Machine-learning estimates, not calculations

Compound  Method  Remark  Work of separation [J/m²]
SiTe2(01-11) (P-3m1) deposited on NdPt2(100) (Fd-3m)  surrogate r2SCAN+rVV10  -  2.2
Mo2B(101) (I4/mcm) deposited on Ti3B4(001) (Immm)  surrogate r2SCAN+rVV10  -  4
ZrB2(0001) (P6/mmm) deposited on ErMg(100) (Pm-3m)  surrogate r2SCAN+rVV10  -  4.5
P4/mmm TiAl(101) on P4/mmm CoPt(001)  surrogate r2SCAN+rVV10  -  5.1
LaNi2(111) (Fd-3m) deposited on Na3OCl(110) (Pm-3m)  surrogate r2SCAN+rVV10  this method failed a lab check: work of separation  1.1
SrRuO3(010) (Pnma) deposited on NbIr(110) (P4/mmm)  surrogate r2SCAN+rVV10  -  4.8
MgCu2(111) (Fd-3m) deposited on Cu2ZnSiTe4(001) (I-42m)  surrogate r2SCAN+rVV10  this method failed a lab check: work of separation  1.3
PdAs2(111) (Pa-3) deposited on LiGa(111) (Fd-3m)  surrogate r2SCAN+rVV10  -  2